These calculated values have been blurred a little, so none is exact

approximate DFT-HSE06 predicts that the yttrium-titanium pair (Y_Hf–Ti_Hf) in monoclinic HfO2 has an E_bind ((Ti_Hf-Y_Hf)^- formed from Ti_Hf^0 + Y_Hf^-, energy cost of separating the pair) of 0.25 eV.

approximate DFT-HSE06 predicts that the tantalum-scandium pair (Ta_Hf–Sc_Hf) in ordered Hf0.5Zr0.5O2 [Pc] (long-range-ordered alloy) (remark: some electrons of Sc_Hf–Ta_Hf(-5) may be the host's own; some electrons of Ta_Hf(-4) may be the host's own) has an E_bind ((Sc_Hf-Ta_Hf)^5- formed from Sc_Hf^- + Ta_Hf^4-, energy cost of separating the pair) of -0.05 eV.

approximate DFT-HSE06 predicts that the hydrogen-sulfur pair (H_i–S_As) in CuAu-I ordered In0.5Ga0.5As (long-range-ordered alloy) has an E_bind (EF = Ev + Eg/2, energy cost of separating the pair) of -0.4 eV.

approximate DFT-HSE06 gives a vacancy of O next to a vacancy of O in monoclinic ZrO2 [P21/c] (remark: at or just beyond a band edge in HSE06) a (2-/3-) CTL above the VBM of 5.09 eV.

approximate DFT-HSE06 predicts that Ge on La's site next to Zr on La's site in hexagonal La2O3 [P-3m1] has an E_bind (n-type limit, EF = Ec, energy cost of separating the pair) of -0.45 eV.

approximate DFT-r2SCAN predicts that tungsten interstitial migration in gallium oxide (Ga2O3) [C2/m] (β-phase, q = +6) (remark: r2SCAN's barrier changed by +0.30 eV from the smaller supercell to the larger, so it may not be converged in the cell's size; The r2SCAN search in 90 sites also met a path whose top is at only about 1.7 eV) has a migration energy (Em) parallel to [0 1 0] of 2.54 eV.

approximate DFT-HSE06 predicts that the scandium-phosphorus pair (Sc_Ga–P_N) in α-GaN has an E_bind (EF = Ev + Eg/2, energy cost of separating the pair) of 0.06 eV.

approximate DFT-HSE06 predicts that the zirconium-boron pair (Zr_Al–B_Al) in 2H-AlN has an E_bind ((B_Al-Zr_Al)^+ formed from B_Al^0 + Zr_Al^+, energy cost of separating the pair) of -0.01 eV.

approximate DFT-HSE06 predicts that N on C's site next to interstitial H in 4H-SiC [P63mc] has an E_bind (neutral pair from neutral constituents, energy cost of separating the pair) of 2.56 eV.

approximate DFT-r2SCAN gives vacancy-mediated tin diffusion on the boron sublattice in BAs [F-43m] (zinc-blende, q = -2) (remark: The r2SCAN search in 216 sites also met a path whose top is at only about 3.6 eV) a 3D migration barrier of 4.07 eV.

approximate DFT-HSE06 predicts that P on Si's site next to Zr on Si's site in α-quartz SiO2 [P3221] has an E_bind (neutral pair from neutral constituents, energy cost of separating the pair) of 0.4 eV.

approximate DFT-HSE06 gives C on O's site next to Si on Al's site in α-Al2O3 [R-3c] an E_bind ((C_O-Si_Al)^3+ formed from C_O^2+ + Si_Al^+, energy cost of separating the pair) of 0 eV.

approximate DFT-HSE06 predicts that the vacancy-lithium pair (v_O–Li_Zn) in wurtzite ZnO has a (+/-) CTL above the VBM of 2.7 eV.

approximate DFT-HSE06 gives the oxygen-oxygen pair (O_S–O_S) in 2H-MoS2 [P6_3/mmc] an E_bind ((O_S-O_S)^0 formed from O_S^0 + O_S^0, energy cost of separating the pair) of 0.43 eV.